Properties predicted by machine learning for known or invented materials (not simulated directly)

[ML-DFT-r2SCAN] copper molybdenum oxide (Cu3Mo2O9) (P21/m, #11): hole effective mass mp* = 13.4 m0
[ML-DFT-r2SCAN] BaPbHf2Ge3O12 (P-1, #2): hole effective mass mp* = 5.6 m0
[ML-DFT-r2SCAN] Rb4CaNp4GaBi2O20 (P21/m, #11): hole effective mass mp* = 14.8 m0
[ML-r2SCAN+rVV10] LaY2ScS6 (R3): hole effective mass mp* = 1.32 m0
[ML-HSE06 with spin-orbit coupling where it matters, averaged at 300 K, over all directions] Ag3HgPS4 (C2, #5), carriers: holes: direction-averaged hole mass from HSE06 = 0.78 m0
[ML-r2SCAN+rVV10] RbK5Br6 (C2/m): hole effective mass mp* = 3.3 m0
[ML-r2SCAN+rVV10] Cs2LiGaI6 (Imm2): hole effective mass mp* = 1.25 m0
[ML-r2SCAN+rVV10] Hf(TeO3)2 (P21/c, #14): hole effective mass mp* = 3.3 m0
[ML-r2SCAN, averaged at 300 K, over all directions] KAl2CuSe3S (C2): average effective mass of holes = 1.85 m0
[ML-HSE06 with spin-orbit coupling where it matters, averaged at 300 K, over all directions] Ge5Se4S (R3m): direction-averaged hole mass from HSE06 = 0.296 m0
[ML-r2SCAN+U] lithium gallium fluoride (LiGaF6) (Fm-3m, #225): hole effective mass mp* = 5.1 m0
[ML-DFT-r2SCAN] BaCuF6 (P-1): hole effective mass mp* = 8.7 m0
[ML-DFT-r2SCAN] lead aluminum oxide (PbAl12O19) (P63/mmc, #194): hole effective mass mp* = 2.81 m0
[ML-r2SCAN+U+rVV10] Na2LiScI6 (P1): hole effective mass mp* = 1.89 m0
[ML-DFT-r2SCAN] Mn3Ga4Pd3Pt3O24 (Cm, #8): hole effective mass mp* = 6.5 m0
[ML-DFT-r2SCAN] AgSbS2 (Pnma, #62): hole effective mass mp* = 1.33 m0
[ML-r2SCAN+U] magnesium palladium titanium oxide (Mg2Pd3Ti2O12) (P2/m, #10): hole effective mass mp* = 3.22 m0
[ML-DFT-r2SCAN] LiTaSb2O8 (P21/c, #14): hole effective mass mp* = 4.0 m0
[ML-r2SCAN+rVV10] cesium potassium magnesium fluoride (CsK5Mg6F18) (Cmc21, #36): hole effective mass mp* = 14.4 m0
[ML-DFT-r2SCAN] Sr2Pb (Fm-3m): hole effective mass mp* = 1.26 m0
[ML-DFT-r2SCAN] Ba3In2TeO9 (Immm, #71): hole effective mass mp* = 1.47 m0
[ML-DFT-r2SCAN] Ag5PS4Cl2 (Amm2, #38): hole effective mass mp* = 1.33 m0
[ML-r2SCAN+rVV10] BiAlSCl4 (I-4, #82): hole effective mass mp* = 11.8 m0
[ML-r2SCAN+rVV10] double perovskite Sr2AlNbO6: hole effective mass mp* = 1.73 m0